Ba1 Ca2 In4 Pd13 Si1 [Pm] by ML-r2SCAN meta-GGA => free-carrier plasma frequency 3.32 eV